According to ML-r2SCAN+rVV10, single-layer HfS2 on a TiSe2 electrode has an unrelaxed W_sep of 0.26 J/m2.